{"compound": "Al2O3", "space_group": "No. 167", "system": "point defect Ti_Al", "method": "ML-PBE0", "remark": "further charges may be stable", "transition level above valence band (0/-1) [eV]": 6.6}
{"compound": "PtCo8O14", "space_group": "No. 55", "method": "ML-DFT (r2SCAN)", "predicted band gap [eV]": 0.9}
{"compound": "AgPb2IO6", "space_group": "No. 47", "method": "ML-r²SCAN+U", "mean electron mass [electron masses]": 0.8}
{"compound": "Hf5Ge4", "space_group": "P41212", "system": "(101) surface", "method": "ML-RPBE", "adsorption energy of S by RPBE [eV]": -3.0}
{"compound": "Ta2Co/GaSb(110)", "method": "ML-r²SCAN with HSE06 band edges", "remark": "this method failed a lab check", "electron barrier [eV]": 0.3}
{"compound": "film of CuCl(100) (F-43m) on ZrSe3(001) (P21/m)", "method": "ML-r²SCAN+rVV10 with HSE06 band edges", "valence offset (film less substrate) [eV]": 0.0}
{"compound": "RbLuP2O7", "space_group": "No. 14", "system": "neutral point defect V_Rb, Rb-rich", "method": "ML-DFT (r2SCAN)", "defect formation energy [eV]": 6.0}
{"compound": "BaZnSnSe4", "space_group": "No. 23", "system": "temperature: 300", "method": "ML-DFT (r2SCAN)", "mean lattice thermal conductivity with one isotope of each element at 300 K by the Boltzmann equation in r2SCAN [W/(m K)]": 1.5}
{"compound": "NaZn2BiO4", "space_group": "Pmn21", "method": "ML-r²SCAN+rVV10", "predicted band gap [eV]": 2.4}
{"compound": "Nd5As4O12Cl3", "space_group": "No. 13", "system": "(11-1) slab", "method": "ML-DFT (r2SCAN)", "remark": "4f levels left out", "ionization potential [eV]": 6.0}
{"compound": "Cu2WS4", "space_group": "No. 121", "system": "point defect N_S", "method": "ML-hybrid DFT (HSE06)", "remark": "further charges may be stable", "transition level above valence band (0/-1) [eV]": 0.8}
{"compound": "TlAuS", "space_group": "No. 12", "system": "(112) slab, from the bulk band edges", "method": "ML-hybrid DFT (HSE06)", "ionization potential [eV]": 5.2}
{"compound": "PbSnO3/BaZrxTi1−xO3 (x = 0.25) heterojunction, pseudomorphic on BiInO3(001)", "method": "an ML model of a dielectric-dependent hybrid+SOC", "remark": "this method failed a lab check", "hole barrier from the first layer into the second [eV]": 0.4}
{"compound": "InxGa1−xAs (x = 0.8125)/In0.4375Al0.4375Ga0.125As0.3125P0.6875 heterojunction, pseudomorphic on AlP0.375Sb0.625(001)", "method": "ML-HSE06+SOC", "remark": "this method failed a lab check", "hole barrier from the first layer into the second [eV]": 0.4}
{"compound": "Dy2B4S9", "space_group": "P-1", "method": "ML-DFT (r2SCAN)", "mean electron mass [electron masses]": 1.8}
{"compound": "MgSnP2", "space_group": "No. 33", "system": "point defect Fe_Mg", "method": "ML-hybrid DFT (HSE06)", "remark": "further charges may be stable", "transition level above valence band (+1/0) [eV]": 0.4}
{"compound": "Fr2NbNiS4", "space_group": "No. 4", "method": "ML-hybrid DFT (HSE06)", "predicted band gap [eV]": 2.3}
{"compound": "Sr(001) on top of LaOBr(001) (matlockite structure)", "method": "ML-r²SCAN+rVV10 with HSE06 band edges", "electron barrier [eV]": 0.4}
{"compound": "CsNaUW3O13", "space_group": "P-1", "method": "ML-hybrid DFT (HSE06)", "electronic permittivity": 3.5}
{"compound": "AgAuTeS3", "space_group": "No. 14", "method": "ML-r²SCAN+rVV10", "predicted band gap [eV]": 1.0}
{"compound": "C11H18N2Sn", "space_group": "No. 2", "method": "ML-r²SCAN and r²SCAN+rVV10", "static permittivity": 4.0}
{"compound": "Cu2ZrTe2S", "space_group": "P-3m1", "method": "ML-r²SCAN+rVV10", "bulk modulus [GPa]": 57}
{"compound": "SrMg2ZnGa2", "space_group": "No. 164", "method": "ML-DFT (r2SCAN)", "bulk modulus [GPa]": 46}
{"compound": "AgGaHfS4", "space_group": "No. 6", "system": "(010) slab", "method": "ML-BEEF-vdW, on RPBE's structures", "adsorption energy of CO by BEEF-vdW [eV]": -0.6}
{"compound": "a-Zn0.64Ge0.36Ox", "method": "ML-r²SCAN+rVV10", "remark": "a learned potential made the glass", "density [g/cm³]": 5.1}
{"compound": "Fe3InTe2", "space_group": "I4132", "method": "ML-GW (G0W0 from r²SCAN)", "predicted band gap [eV]": 0.3}
{"compound": "NdNiSb", "space_group": "No. 216", "method": "ML-hybrid DFT (HSE06)", "remark": "4f levels left out", "predicted band gap [eV]": 0.6}
{"compound": "amorphous Al43B30Si27 oxynitride with 55% N", "method": "ML-r²SCAN+rVV10", "remark": "a learned potential made the glass", "density [g/cm³]": 2.8}
{"compound": "AgSnKCl6", "space_group": "P-31c", "method": "ML-r²SCAN+rVV10", "mean electron mass [electron masses]": 1.0}
{"compound": "CrHfTiO7", "space_group": "No. 147", "method": "ML-DFT (r2SCAN)", "static permittivity": 24}
{"compound": "Sr3ScO4F", "space_group": "No. 140", "method": "ML-DFT (r2SCAN)", "electronic permittivity": 3.4}
{"compound": "TiAl3/CdTe(110)", "method": "ML-DFT (r2SCAN)", "interface energy [J/m²]": 1.1}